Estimates from a network trained on simulations for real and hypothetical materials.

[ML-r2SCAN] Zr8Co3Ag [P4/mmm, No. 123]: longitudinal sound velocity vL = 4.97 km s⁻¹
[ML-r2SCAN and r2SCAN+rVV10] Rb2Hg3Br8 [Cm, No. 8]: highest polar LO phonon frequency = 218 1/cm
[ML-r2SCAN] MgMn2Te3 [Immm, No. 71]: B/G ratio = 1.73
[ML-r2SCAN] NdNiSiO [P4/nmm]: imaginary part of the dielectric function at 633 nm = 8.0
[ML-PBEsol] La19Sn6B3N2F9 [P-4, No. 81]: DOS(EF) = 0.421 per eV per atom
[ML-r2SCAN] MgHfV2O8 [Pnma], at 300 K: κ-weighted median phonon speed = 2.73 km s⁻¹
[ML-r2SCAN] RbLaS2 [R-3m]: conduction-band effective mass parallel to the ab plane = 0.62 m_e
[ML-r2SCAN] RhAu3La4 [R3, No. 146]: estimated electronic band gap Eg with SOC included = 0.00 eV
[ML-r2SCAN] C14H16O4Se [C2/c, No. 15]: vibrational Helmholtz energy A_vib at 600 K = 141 meV per atom
[ML-r2SCAN] Ga36Fe3CoNi2 [C2/m, No. 12]: lightness (L*) = 85.0
[ML-r2SCAN] Sr2MnGe3 [P6/mmm, No. 191]: spectral reflectance R(λ) at 633 nm = 41.2 %
[ML-r2SCAN] PtZn4Mn [P4/mmm]: r.m.s. Fermi speed = 7.56 ×10⁵ m/s
[ML-r2SCAN+rVV10 with HSE06 band edges] Fm-3m Au(111) on I-42d ZnGeP2(110) (remark: this method failed a lab check): Schottky barrier height for holes = 0.73 eV
[ML-r2SCAN] Y2RuPbCo [P4/mmm, No. 123]: interband contribution to ε2 at 3 eV = 14.0
[ML-r2SCAN] Mg3AlIn5Si6Pd20 [R-3m, No. 166]: luminous transmittance T_lum for a 10 nm thin film = 29.4 %
[ML-r2SCAN+rVV10] KSnS3 [P-1, No. 2], at T = 300 K: κ-weighted median phonon speed = 1.99 km s⁻¹
[ML-r2SCAN] HfCu5P [P4/mmm, No. 123]: N(EF) including spin-orbit coupling = 0.314 per eV per atom
[ML-r2SCAN] Hf6AlNi7Pt5 [C2, No. 5]: average interband ε₂ between 800 and 2500 nm = 35.9
[ML-r2SCAN+rVV10 with HSE06 band edges] film of P4/nmm BaHfN2(001) on Fm-3m LaN(100): Ec(BaHfN2) - Ec(LaN) = 1.20 eV
[ML-r2SCAN+rVV10] RbMnAs [P4/nmm, No. 129]: Poisson ratio (ν) = 0.231
[ML-r2SCAN+rVV10 with HSE06 band edges] film of R-3c InF3(10-14) on P-4m2 InGaAs2(100) [zincblende (110)]: Ec(InF3) - Ec(InGaAs2) = 0.52 eV
[ML-r2SCAN] Tl4SrTe3 [I4/mcm, No. 140]: reflectivity below the band gap = 0.326
[ML-HSE06] K2ZnAlF7 [Imma, No. 74]: electronic polarizability = 8.7 Å³ per formula unit
[ML-r2SCAN] Pt2Ga5 [R-3m, No. 166]: interband contribution to ε2 at 0.5 eV = 60